Properties predicted by machine learning for known or invented materials (not first-principles results):

We ran ML-r2SCAN meta-GGA on the (011) orthorhombic La6BS6N3 surface (Cmcm, orthorhombic) and found that its surface energy is 0.68 J/m2.
When HfO2 with a Sc3Pt metal gate is calculated with ML-r2SCAN meta-GGA (remark: a learned potential made the glass; this method failed a lab check), the effective work function is 3.34 eV.